Surrogate-model predictions

tetragonal GeO2(110) with an orthorhombic PtO2(010) overlayer by ML-estimated r2SCAN+rVV10 → work of separation 0.36 J/m²
CuZn(110) on a TiSi2(111) (C49 type) substrate by ML-estimated r2SCAN+rVV10 (remark: this method has passed no lab check, and failed one on pairs that react) → work of separation 2.31 J/m²
rhombohedral KErTe2(11-20) with an orthorhombic Ag3Sn(100) overlayer by ML-estimated r2SCAN+rVV10 (remark: this method failed a lab check: work of separation) → work of separation 0.74 J/m²
Fm-3m ErSb(100) on Fm-3m HfO2(111) by ML-estimated r2SCAN+rVV10 (remark: this method failed a lab check: work of separation) → work of separation 0.69 J/m²
P63/mcm Y5Ge3(0001) on I4/mcm KInTe2(100) by ML-estimated r2SCAN+rVV10 (remark: this method failed a lab check: work of separation) → work of separation 1.43 J/m²
PbFCl-type NdOCl(001) with an orthorhombic FeP2(101) overlayer by ML-estimated r2SCAN+rVV10 → work of separation 0.58 J/m²
Cmcm SrSn(001) on I-42m Cu2CdSiTe4(001) by ML-estimated r2SCAN+rVV10 (remark: this method failed a lab check: work of separation) → work of separation 0.94 J/m²
F-43m ZnTe(111)B on I-42d CuPN2(100) by ML-estimated r2SCAN+rVV10 → work of separation 1.37 J/m²
rhombohedral Sb2TeSe2(0001) with an orthorhombic ZrTe5(010) overlayer by ML-estimated r2SCAN+rVV10 (remark: this method failed a lab check: work of separation) → work of separation 0.23 J/m²
cubic GaAs(100) with a tetragonal Y2BiO2(001) overlayer by ML-estimated r2SCAN+rVV10 (remark: this method failed a lab check: work of separation) → work of separation 2.08 J/m²
W(110) on a rock salt-structured ScN(001) substrate by ML-estimated r2SCAN+rVV10 (remark: this method failed its lab check) → work of separation 2.39 J/m²
F-43m CdSe(100) on Pbcn Rh2S3(100) by ML-estimated r2SCAN+rVV10 → work of separation 1.01 J/m²
Immm V3B4(001) on P4/ncc Sr3SiO5(101) by ML-estimated r2SCAN+rVV10 (remark: this method failed a lab check: work of separation) → work of separation 1.67 J/m²
P-31m Li2ZrF6(10-10) on P42/ncm AuBr(001) by ML-estimated r2SCAN+rVV10 → work of separation 0.18 J/m²
RuAl(110) on Ti-ended Ti3AlC2(0001) (312 MAX structure) by ML-estimated r2SCAN+rVV10 (remark: this method has passed no lab check, and failed one on pairs that react) → work of separation 4.9 J/m²
fcc Ni(110) with a hexagonal Nb3Se4(11-20) overlayer by ML-estimated r2SCAN+rVV10 → work of separation 1.77 J/m²